Machine-learning estimates, not calculations

ML-estimated HSE06 run on polar orthorhombic HfO2, W_Hf substitutional defect adjacent to Zr occupying one Hf site finished: stabilization energy of the pair in W_Hf(+2) + Zr_Hf(0) → W_Hf–Zr_Hf(+2) = 0.02 eV